Estimates for ideal, clean interfaces

{"compound": "MnIr (110) [P4/mmm] deposited on Li2S (111) [Fm-3m]", "method": "ML-estimated r²SCAN+rVV10", "remark": "this method failed a lab check: work of separation", "work of separation [J/m²]": 1.18}
{"compound": "Tb (0001) [P63/mmc] deposited on V6Si5 (010) [Ibam]", "method": "ML-estimated r²SCAN+rVV10", "work of separation [J/m²]": 3.54}
{"compound": "LaBi (100) [Fm-3m] deposited on FeCo (110) [Pm-3m]", "method": "ML-estimated r²SCAN+rVV10", "work of separation [J/m²]": 2.09}
{"compound": "LaMg2 (100) [Fd-3m] deposited on TaIr3 (100) [Pm-3m]", "method": "ML-estimated r²SCAN+rVV10", "work of separation [J/m²]": 3.83}